Within ML-DFT (r2SCAN), Y4InSi3 (Pmm2) is found to have a compression modulus of 83 GPa. Within ML-r2SCAN+rVV10, Bi(0001) on SnO2(101) (rutile structure) (remark: this method failed a lab check) is found to have an interfacial cleavage energy of 0.67 J/m2. Within ML-DFT (r2SCAN), the ZrGa/aluminum nitride (0001) contact is found to have an interface energy of 2.04 J/m2. ordered Cs0.8K0.2Br (I4) was studied in ML-hybrid DFT (HSE06), where its estimated E_g equals 5.50 eV.